Sc₈Mn₄Co₃Ni₉ [Fmm2] / ML-r2SCAN meta-GGA / largest spin moment within a sphere: 3.4 μB
Ca2TaCr4Si8Mo [Fddd] / ML-r2SCAN meta-GGA / largest spin moment within a sphere: 1.9 μB
Co₆OP₄ [P6̄m2] / ML-r2SCAN meta-GGA / largest spin moment within a sphere: 0.6 μB
MnGeIrO6 [R3m] / ML-r2SCAN meta-GGA / largest spin moment within a sphere: 3.0 μB
LuCu3O3 [Im-3] / ML-r2SCAN meta-GGA / largest spin moment within a sphere: 0.5 μB
Mn₃RhC [Pm3̄m] / ML-r2SCAN meta-GGA / largest spin moment within a sphere: 3.2 μB
CrAlPd₄ [C2/m] / ML-r2SCAN meta-GGA / largest spin moment within a sphere: 3.3 μB
KMnI₃ [P1̄] / ML-r2SCAN+U / largest spin moment within a sphere: 4.5 μB
MnIrAsGa [F-43m] / ML-r2SCAN meta-GGA / largest spin moment within a sphere: 3.7 μB
Ca2FeRh3As4 [P-4m2] / ML-r2SCAN meta-GGA / largest spin moment within a sphere: 2.8 μB
V₂As₂₄O₄₁ [P222] / ML-r2SCAN meta-GGA / largest spin moment within a sphere: 1.0 μB
KLiNpSe₃ [P2₁/c] / ML-r2SCAN+rVV10 / largest spin moment within a sphere: 3.1 μB
NpV2O6 [C2/m] / ML-r2SCAN+U / largest spin moment within a sphere: 2.7 μB
Y₂₀Zn₅Ni₆Pd₉ [Pm] / ML-r2SCAN meta-GGA / largest spin moment within a sphere: 0.2 μB
Ca2BiFeS5 [Pnma] / ML-r2SCAN+rVV10 / largest spin moment within a sphere: 3.5 μB
RbSc₂CuS₄ [P2₁/c] / ML-r2SCAN meta-GGA / largest spin moment within a sphere: 0.5 μB
Ac₂CrN₃ [C2/c] / ML-r2SCAN meta-GGA / largest spin moment within a sphere: 1.5 μB
Mg4MoCo5 [P4/mmm] / ML-r2SCAN meta-GGA / largest spin moment within a sphere: 1.6 μB
Sc2CoGe2 [C2/m] / ML-r2SCAN meta-GGA / largest spin moment within a sphere: 0.9 μB
K₂Na₂IrO₄ [C2/m] / ML-r2SCAN meta-GGA / largest spin moment within a sphere: 0.9 μB
GdAs₂ [Cmce] / ML-r2SCAN+rVV10 / largest spin moment within a sphere: 7.1 μB
HfCoNiGe [F-43m] / ML-r2SCAN meta-GGA / largest spin moment within a sphere: 1.3 μB
Sr₂InIrO₆ [R3̄] / ML-r2SCAN meta-GGA / largest spin moment within a sphere: 0.9 μB
RbV₂OS₂ [P4/mmm] / ML-r2SCAN meta-GGA / largest spin moment within a sphere: 1.7 μB
Ge7H6InMo2N4O7 [P-1] / ML-r2SCAN+rVV10 / largest spin moment within a sphere: 0.9 μB
Mg₂CrTa₃O₁₁ [P1̄] / ML-r2SCAN+U / largest spin moment within a sphere: 2.4 μB
La₅RuZn₂ [Pbam] / ML-r2SCAN meta-GGA / largest spin moment within a sphere: 0.1 μB
La4Th3MnGe17 [Pm-3m] / ML-r2SCAN meta-GGA / largest spin moment within a sphere: 3.4 μB
Ca₂MnV₂F₁₄ [Pnc2] / ML-r2SCAN+U+rVV10 / largest spin moment within a sphere: 4.1 μB
Na2Cr2US6 [C2/m] / ML-r2SCAN meta-GGA / largest spin moment within a sphere: 2.8 μB
FePt3Sn8 [P2/m] / ML-r2SCAN meta-GGA / largest spin moment within a sphere: 2.4 μB
Ba₂Cu(PO₄)₂ [C2/m] / ML-r2SCAN meta-GGA / largest spin moment within a sphere: 0.7 μB